These calculated values have been blurred a little, so none is exact

We ran approximate HSE06 on the Sr_La substitutional defect paired with a single Sr atom replacing La at nearest-neighbour distance in rhombohedral perovskite LaAlO3 and found that its binding energy evaluated at mid-gap is -0.29 eV.
When the F_O-V_O pair in bixbyite Y2O3 is calculated with approximate HSE06, the transition level above valence band (+3/+2) is 3.31 eV.
When the nearest-neighbour configuration of the Mg-on-C substitution and Mg on the C sublattice in cubic diamond (C) is calculated with approximate HSE06 (remark: Mg_C–Mg_C(+2) is lower with its parts further apart; Mg_C–Mg_C(+2) may not be converged; a lower state of Mg_C–Mg_C(+2) may be missing), the +2/-2 ionization level above the VBM is 0.9 eV.
We ran approximate HSE06 on a complex of substitutional W on the Hf sublattice and a missing Zr atom in HfZrO4 (Pc) (an ordered alloy) (remark: some electrons of W_Hf–v_Zr(-7) may be the host's own; W_Hf–v_Zr(-7) may not be converged; a level of W_Hf–v_Zr may be missing) and found that its transition level above valence band (-4/-7) is 5.45 eV.
When interstitial H in C-type Sc2O3 is calculated with approximate HSE06, the transition level above valence band (+1/-1) is 3.34 eV.
We ran approximate HSE06 on fluorine on the oxygen site paired with a tin atom occupying a zinc site in wurtzite ZnO (P63mc) and found that its energy released by the reaction F_O(+1) + Sn_Zn(+1) + e⁻ → F_O–Sn_Zn(+1) is 0.95 eV.
When interstitial lithium beside substitutional magnesium on the silicon sublattice in alpha-quartz SiO2 (P3221) is calculated with approximate HSE06, the transition level above valence band (0/-1) is 1.58 eV.
When Sn at a site normally held by Hf with a vacancy left by a missing Hf atom as its nearest neighbour in monoclinic HfO2 is calculated with approximate HSE06 (remark: the host may rearrange around Sn_Hf–v_Hf(0); the host may rearrange around Sn_Hf–v_Hf(-1); Sn_Hf–v_Hf can rearrange into a lower defect), the E(0/-1) − E_VBM is 0.84 eV.
We ran approximate HSE06 on Ga substituting for Mg with one Ga atom in place of a host Mg atom as its nearest neighbour in MgO (Fm-3m) and found that its neutral-state association energy is 1.24 eV.
We ran approximate HSE06 on Cu in interstitial configuration in charge state +1 in bulk hexagonal BN (remark: The lowest form's or the saddle's largest moves, in the smaller cell and then in HSE06, add up to over 0.8 Å, so HSE06's value is less sure) and found that its migration enthalpy (within the (0 0 1) plane) is 0.28 eV.
We ran approximate HSE06 on Mg at a site normally held by Ga in the first coordination shell of Mg on the Ga sublattice in zinc-blende GaAs and found that its charge-neutral pair binding energy is -0.33 eV.
We ran approximate r2SCAN on diffusing Br interstitials in the +1 charge state in BeO (wurtzite) and found that its migration barrier (within the (0 0 1) plane) is 2.27 eV.